Surrogate-model predictions

Crystal & Symmetry & System & Method & Result \\
\hline
ferroelectric orthorhombic hafnium oxide & - & O$_{i}$-Sn$_{Hf}$ & surrogate DFT-HSE06 & binding energy (positive if they attract) (between neutral defects) 0.11 eV \\
4H-SiC & P63mc & Be on C's site next to interstitial N & estimated DFT-HSE06 & binding energy (positive if they attract) (Be_C(-1) + N_i(0) → Be_C–N_i(-1)) 2.07 eV \\